Calculated results with some random noise added

- diamond cubic Si in Fd-3m, As on Si's site next to interstitial F: approximate hybrid DFT (HSE06) charge-state transition level (0/2+) referenced to the VBM 0.34 eV
- wurtzite aluminum nitride in P6_3mc, complex formed by the nitrogen self-interstitial and a silicon-for-aluminum substitution (N_i–Si_Al): approximate hybrid DFT (HSE06) charge-state transition level (+/2+) referenced to the VBM 1.16 eV
- 4H-SiC in P63mc, P on Si's site next to a vacancy of Si: approximate hybrid DFT (HSE06) (remark: P_Si–v_Si can rearrange into a lower defect) charge-state transition level (2-/-) referenced to the VBM 2.09 eV
- cubic Sc2O3 in Ia-3, vacancy of O next to interstitial H: approximate hybrid DFT (HSE06) (remark: the atom fills the vacancy) charge-state transition level (0/+) referenced to the VBM 5.54 eV
- monoclinic zirconia in P2_1/c, complex formed by a scandium-for-zirconium substitution and a calcium-for-zirconium substitution (ScZr–CaZr): approximate hybrid DFT (HSE06) (remark: the host may rearrange around Ca_Zr–Sc_Zr(-1)) charge-state transition level (3-/-) referenced to the VBM 1.44 eV
- wurtzite beryllium oxide, oxygen divacancy (VO–VO): approximate hybrid DFT (HSE06) charge-state transition level (+/2+) referenced to the VBM 4.49 eV
- C-type yttrium oxide, complex formed by the hydrogen interstitial and a vacant yttrium site (H_i–Va_Y): approximate hybrid DFT (HSE06) (remark: the host may rearrange around v_Y–H_i(+2); the host may rearrange around v_Y–H_i(+1)) charge-state transition level (+/2+) referenced to the VBM 0.78 eV
- α-Al2O3 in R-3c, La on Al's site next to Ti on Al's site: approximate hybrid DFT (HSE06) charge-state transition level (2-/-) referenced to the VBM 8.15 eV
- monoclinic hafnium oxide in P2_1/c, complex formed by a zirconium-for-hafnium substitution and a strontium-for-hafnium substitution (ZrHf–SrHf): approximate hybrid DFT (HSE06) charge-state transition level (-/0) referenced to the VBM 0.58 eV
- wurtzite GaN in P63mc, C on N's site next to C on N's site: approximate hybrid DFT (HSE06) charge-state transition level (-/2+) referenced to the VBM 0.85 eV
- carbon in Fd-3m, complex formed by substitutional oxygen and substitutional magnesium (OC–MgC): approximate hybrid DFT (HSE06) charge-state transition level (0/+) referenced to the VBM 1.45 eV
- β-Ga2O3 in C2/m, N on O's site next to Si on Ga's site: approximate hybrid DFT (HSE06) charge-state transition level (0/+) referenced to the VBM 1.96 eV
- zinc-blende indium phosphide in F-43m, gallium-for-phosphorus substitution (GaP): approximate hybrid DFT (HSE06) (remark: Ga_P(+1) can rearrange into a lower defect) charge-state transition level (0/+) referenced to the VBM 0.87 eV
- zinc-blende GaSb in F-43m, Te on Sb's site next to interstitial H: approximate hybrid DFT (HSE06) (remark: the host may rearrange around Te_Sb–H_i(0); at or just beyond a band edge in HSE06) charge-state transition level (0/2+) referenced to the VBM -0.19 eV
- CuAu-I ordered As2GaIn, complex formed by a vacant indium site and a zinc-for-gallium substitution (VIn–ZnGa), an ordered alloy: approximate hybrid DFT (HSE06) (remark: Zn_Ga–v_In(0) can rearrange into a lower defect; the host may rearrange around Zn_Ga–v_In(0); the host may rearrange around Zn_Ga–v_In(-2); at or just beyond a band edge in HSE06) charge-state transition level (2-/0) referenced to the VBM 1 eV
- beta-silicon nitride, complex formed by a germanium-for-silicon substitution and an aluminum-for-silicon substitution (GeSi–AlSi): approximate hybrid DFT (HSE06) (remark: Al_Si–Ge_Si(-3) has rearranged away from the named sites; some electrons of Al_Si–Ge_Si(-3) may be the host's own) charge-state transition level (3-/-) referenced to the VBM 5.29 eV